Predictions of a model fitted to DFT (not simulated directly).

* melt-quenched amorphous germanium-arsenic-antimony-tellurium-sulfur (12 at.% Ge, 18 at.% As, 36 at.% Sb, 7 at.% Te and 27 at.% S): ML-r2SCAN+D3 (remark: a learned potential made the glass) formation energy per atom 0.0 eV per atom
* amorphous Sb52Ta48 oxide: ML-r2SCAN (remark: a learned potential made the glass) formation energy per atom -2.3 eV per atom
* melt-quenched amorphous gallium-germanium-arsenic-tellurium-selenium (11 at.% Ga, 9 at.% Ge, 6 at.% As, 34 at.% Te and 40 at.% Se): ML-r2SCAN+D3 (remark: a learned potential made the glass) formation energy per atom -0.1 eV per atom
* amorphous As36Sb18Ge46: ML-r2SCAN+D3 (remark: a learned potential made the glass) formation energy per atom 0.0 eV per atom
* melt-quenched amorphous gallium-tellurium-selenium (19 at.% Ga, 57 at.% Te and 24 at.% Se): ML-r2SCAN+D3 (remark: a learned potential made the glass) formation energy per atom -0.1 eV per atom
* melt-quenched amorphous Si-Y-Mg-La-O (cation ratio Si:Y:Mg:La = 49:32:11:8): ML-r2SCAN (remark: a learned potential made the glass) formation energy per atom -3.3 eV per atom
* melt-quenched amorphous Mg18.8Si15.5Ta6.5O45.6N13.6: ML-r2SCAN (remark: a learned potential made the glass) formation energy per atom -2.5 eV per atom
* melt-quenched amorphous silicon-tellurium-selenium-sulfur (13 at.% Si, 50 at.% Te, 28 at.% Se and 9 at.% S): ML-r2SCAN+D3 (remark: a learned potential made the glass) formation energy per atom -0.1 eV per atom
* melt-quenched amorphous germanium-antimony-selenium (10 at.% Ge, 32 at.% Sb and 58 at.% Se): ML-r2SCAN+D3 (remark: a learned potential made the glass) formation energy per atom -0.2 eV per atom
* melt-quenched amorphous Si-Al-Mg-Sc-O (cation ratio Si:Al:Mg:Sc = 35:32:18:15): ML-r2SCAN (remark: a learned potential made the glass) formation energy per atom -3.1 eV per atom
* melt-quenched amorphous Sc-doped GeO2 (11 cation % Sc): ML-r2SCAN (remark: a learned potential made the glass) formation energy per atom -2.2 eV per atom
* melt-quenched amorphous Si-Al-La-O (cation ratio Si:Al:La = 69:20:11): ML-r2SCAN (remark: a learned potential made the glass) formation energy per atom -3.0 eV per atom
* melt-quenched amorphous Si28.1Ta5.8O56.8N9.3: ML-r2SCAN (remark: a learned potential made the glass) formation energy per atom -2.6 eV per atom
* melt-quenched amorphous Si-Al-Ti-O (cation ratio Si:Al:Ti = 54:41:5): ML-r2SCAN (remark: a learned potential made the glass) formation energy per atom -3.0 eV per atom
* amorphous Zn53Y27Si11Sc9 oxide: ML-r2SCAN (remark: a learned potential made the glass) formation energy per atom -2.7 eV per atom
* amorphous Si37Ga12Se51: ML-r2SCAN+D3 (remark: a learned potential made the glass) formation energy per atom -0.3 eV per atom
* melt-quenched amorphous antimony-tellurium (56 at.% Sb and 44 at.% Te): ML-r2SCAN+D3 (remark: a learned potential made the glass) formation energy per atom 0.0 eV per atom
* amorphous As21Ge4Se58S17: ML-r2SCAN+D3 (remark: a learned potential made the glass) formation energy per atom 0.0 eV per atom
* amorphous Si85Y15 oxynitride with 24% N: ML-r2SCAN (remark: a learned potential made the glass) formation energy per atom -2.5 eV per atom
* amorphous Si58Al42 oxynitride with 27% N: ML-r2SCAN (remark: a learned potential made the glass) formation energy per atom -2.4 eV per atom
* melt-quenched amorphous silicon-arsenic-antimony-tellurium (4 at.% Si, 3 at.% As, 3 at.% Sb and 90 at.% Te): ML-r2SCAN+D3 (remark: a learned potential made the glass) formation energy per atom 0.1 eV per atom
* melt-quenched amorphous silicon-antimony-tellurium-sulfur (24 at.% Si, 24 at.% Sb, 48 at.% Te and 4 at.% S): ML-r2SCAN+D3 (remark: a learned potential made the glass) formation energy per atom 0.0 eV per atom
* amorphous As43Ge18S39: ML-r2SCAN+D3 (remark: a learned potential made the glass) formation energy per atom -0.1 eV per atom
* melt-quenched amorphous gallium-silicon-selenium-sulfur (8 at.% Ga, 7 at.% Si, 18 at.% Se and 67 at.% S): ML-r2SCAN+D3 (remark: a learned potential made the glass) formation energy per atom -0.2 eV per atom
* melt-quenched amorphous Ta-Y-Sc-O (cation ratio Ta:Y:Sc = 53:43:4): ML-r2SCAN (remark: a learned potential made the glass) formation energy per atom -3.2 eV per atom
* amorphous Si89Al11 oxynitride with 28% N: ML-r2SCAN (remark: a learned potential made the glass) formation energy per atom -2.3 eV per atom
* melt-quenched amorphous Y-doped SiO2 (7 cation % Y): ML-r2SCAN (remark: a learned potential made the glass) formation energy per atom -3.0 eV per atom
* amorphous C67La22Al11 oxynitride with 20% N: ML-r2SCAN (remark: a learned potential made the glass) formation energy per atom -2.5 eV per atom
* melt-quenched amorphous Si22Mg21.2O39.7N17: ML-r2SCAN (remark: a learned potential made the glass) formation energy per atom -2.3 eV per atom
* melt-quenched amorphous Al-Si-Sc-O (cation ratio Al:Si:Sc = 59:20:21): ML-r2SCAN (remark: a learned potential made the glass) formation energy per atom -3.2 eV per atom
* melt-quenched amorphous gallium-germanium-silicon-sulfur (7 at.% Ga, 6 at.% Ge, 79 at.% Si and 8 at.% S): ML-r2SCAN+D3 (remark: a learned potential made the glass) formation energy per atom -0.4 eV per atom
* melt-quenched amorphous germanium-silicon-arsenic-selenium (21 at.% Ge, 13 at.% Si, 21 at.% As and 45 at.% Se): ML-r2SCAN+D3 (remark: a learned potential made the glass) formation energy per atom -0.1 eV per atom